Approximate values from a learned model for possibly hypothetical materials (not first-principles results).

[ML-r2SCAN+rVV10] Na3GeP2N in P21/c, monoclinic: hole effective mass mp* = 0.96 mₑ
[ML-r2SCAN+rVV10] CsLaHgS3 in Cmcm, orthorhombic: hole effective mass mp* = 1.64 mₑ
[ML-r2SCAN+rVV10] CsRbCdBr4 in P21/m: hole effective mass mp* = 1.37 mₑ
[ML-r²SCAN] In3Ta3O6(BO3)2 in P-62m, hexagonal: hole effective mass mp* = 2.20 mₑ
[ML-r²SCAN] Mg2ZnF6 in P-31m, trigonal: hole effective mass mp* = 5.0 mₑ
[ML-r²SCAN] LaYCd2P2O2 in P4mm, tetragonal: hole effective mass mp* = 0.50 mₑ
[ML-r²SCAN] NASICON-type RbSn2(PO4)3: hole effective mass mp* = 10.6 mₑ
[ML-r²SCAN] Lu2GeO5 in C2/c, monoclinic: hole effective mass mp* = 4.2 mₑ
[ML-r2SCAN+rVV10] RbKZnBr4 in P21/m, monoclinic: hole effective mass mp* = 1.33 mₑ
[ML-r2SCAN+rVV10] KAuSe5 in Ibam: hole effective mass mp* = 1.38 mₑ
[ML-r²SCAN] Na2NiH6 in Pnma, orthorhombic: hole effective mass mp* = 4.1 mₑ
[ML-r2SCAN+U+rVV10] Cs2MnCl4 in I4/mmm, tetragonal: hole effective mass mp* = 6.5 mₑ
[ML-r²SCAN] LiFeCl4 in P21/c: hole effective mass mp* = 5.9 mₑ
[ML-r²SCAN] Na14Sr2O9 in P-3, trigonal: hole effective mass mp* = 15.2 mₑ
[ML-r²SCAN] BiSrIO6 in Pca21: hole effective mass mp* = 2.11 mₑ
[ML-r2SCAN+rVV10] SrSn4Se6 in P1, triclinic: hole effective mass mp* = 0.55 mₑ
[ML-r2SCAN+rVV10] C10Au6Br4O2As2 in P21, monoclinic: hole effective mass mp* = 1.31 mₑ
[ML-r2SCAN+rVV10] K2CeSe3 in C2/m, monoclinic: hole effective mass mp* = 4.2 mₑ
[ML-r2SCAN+U] CaMnNb2Cl12 in R-3, rhombohedral: hole effective mass mp* = 11.1 mₑ
[ML-HSE06 with spin-orbit coupling where it matters, averaged at 300 K] C10H4Br4N2 in P-1, carriers: holes: ⟨mh*⟩ (HSE06) = 3.7 mₑ
[ML-r²SCAN] HfAgAsO in P4/nmm, tetragonal: hole effective mass mp* = 0.295 mₑ
[ML-r2SCAN+rVV10] In3BiO4Br4 in Amm2, orthorhombic: hole effective mass mp* = 1.86 mₑ
[ML-r2SCAN+U] CaSc2VO6 in P1, triclinic: hole effective mass mp* = 14.3 mₑ
[ML-r2SCAN+U] Cu2FeTaO6 in P31, trigonal: hole effective mass mp* = 7.6 mₑ
[ML-r²SCAN] YGe3N5 in C2, monoclinic: hole effective mass mp* = 1.93 mₑ
[ML-r2SCAN+U+rVV10] Rb2UBr6 in Fm-3m, cubic: hole effective mass mp* = 7.9 mₑ
[ML-r²SCAN] YPO4 in Cmcm, orthorhombic: hole effective mass mp* = 2.67 mₑ
[ML-r2SCAN+U] Mg2MoF8 in C2/m, monoclinic: hole effective mass mp* = 15.1 mₑ
[ML-r2SCAN+rVV10] NaHgCl3 in Pnma: hole effective mass mp* = 2.89 mₑ
[ML-r2SCAN+rVV10] ZnH18C11Se3O5 in Cc: hole effective mass mp* = 7.0 mₑ
[ML-r2SCAN+rVV10] C15H14FNO2 in C2/c, monoclinic: hole effective mass mp* = 9.5 mₑ
[ML-r2SCAN+rVV10] PdPtSeS in P-1, triclinic: hole effective mass mp* = 0.94 mₑ